Estimated by a model fitted to DFT

Crystal, Method, Remark, Result
tetragonal W5Si3 (100) grown on β-Mn-type Mo3Al2C (100), ML-estimated r2SCAN+rVV10, -, ideal work of separation (W_sep) 3.51 J m⁻²
orthorhombic Co2Si (001) grown on cubic LaTe (100), ML-estimated r2SCAN+rVV10, -, ideal work of separation (W_sep) 2.13 J m⁻²
tetragonal Ir3Si (101) grown on hexagonal LaZn5 (0001), ML-estimated r2SCAN+rVV10, -, ideal work of separation (W_sep) 4.12 J m⁻²
hexagonal ZrNi3 (10-10) grown on orthorhombic BaH2 (100), ML-estimated r2SCAN+rVV10, this method failed a lab check: work of separation, ideal work of separation (W_sep) 1.97 J m⁻²
TiSi2 (010) (Fddd) grown on cubic RuAl (110), ML-estimated r2SCAN+rVV10, -, ideal work of separation (W_sep) 3.85 J m⁻²
Ag(001) on B-ended TaB2(0001) (aluminium diboride structure), ML-estimated r2SCAN+rVV10, "this method has passed no lab check, and failed one on pairs that react", separation work 2.23 J m⁻²
bcc W (111) grown on antiperovskite Na3OCl (100), ML-estimated r2SCAN+rVV10, this method failed a lab check: work of separation, ideal work of separation (W_sep) 2.47 J m⁻²
tetragonal NbAs (001) grown on Ruddlesden-Popper Ba2ZrS4 (001), ML-estimated r2SCAN+rVV10, this method failed a lab check: work of separation, ideal work of separation (W_sep) 1.62 J m⁻²